* FeGe3S8F48 (P1): ML-r2SCAN+rVV10 bulk modulus 14.3 GPa
* H18P20 (I4, tetragonal): ML-r2SCAN+rVV10 electron effective mass 1.77 m_e